Estimates, from a fitted model

# ML-estimated static dielectric constant; ML-estimated volume modulus [GPa]; ML-estimated highest zone-center phonon frequency [cm⁻¹]
Cs2O12Tb6Ti is 18.5, 107, 727
RbZnSNO4 is 6.3, 35.6, 1497
Sr4Yb3ErO10 is 18.0, 113, 648
ZnAg2Se2O6 is 9.8, 47.1, 804
SrSn(GeO3)3 is 8.7, 104, 920
La2MgCO6 is 17.5, 120, 1263
ZnPH5C4N2O4 is 4.45, 18.0, 3191
CaGa2H4Si2O10 is 8.3, 100, 2303
Mg2H8Se3N2O12 is 6.2, 34.5, 2437
Ge0.2Sn0.8S is 29.5, 34.8, 311
Si0.6Ge0.4O2 is 5.2, 44.2, 1105
Sr3DyB3O9 is 10.4, 81, 1335
ZnSi2 is 18.2, 80, 412
Ca2ZnReC2O9 is 12.2, 88, 1510
thulium tantalate is 16.8, 169, 819
MgTiN2O8 is 7.6, 44.2, 1412
Sr2ZnGe0.4Si1.6O7 is 8.5, 102, 1004
GdCd4Al3O10 is 12.4, 148, 772
Sr3N4 is 13.5, 60, 1272
GdMnTa0.9Nb0.1O6 is 24.5, 165, 810
ErScO3 is 23.4, 177, 663
I2O7 is 7.6, 28.2, 910
PrAlS3 is 19.4, 83, 445
Cu3MgNb2O9 (P-3m1) is 15.0, 107, 838
Al0.81AsIn0.19 is 10.9, 71, 376
Fe2H3BrO3 is 7.1, 40.3, 2708
K2Zr0.2Sn0.8Cl6 is 7.3, 13.2, 333
BaCoO4Sm is 19.3, 118, 646
SrZr(GeO3)3 is 9.9, 103, 911
Si2MnCuO6 (R-3) is 8.2, 111, 1022
cesium magnesium fluoride is 7.2, 44.4, 460
Cd0.9Zn0.1As2 is 16.9, 46.2, 266